Output of a DFT surrogate for materials that may not exist:

monoclinic Ti7GeO16 (Cm) was studied in ML-r2SCAN, where its electronic contribution to the dielectric constant from r2SCAN equals 5.7.
orthorhombic NH4Li2Be2F7 (Pnma) was studied in ML-HSE06, where its electronic contribution to the dielectric constant equals 1.9.
triclinic La8Al3InRh4O24 (P1) was studied in ML-HSE06, where its electronic contribution to the dielectric constant equals 5.1.
trigonal ordered Cd0.25Mg0.75O (P3m1) was studied in ML-r²SCANh, where its electronic contribution to the dielectric constant equals 3.3.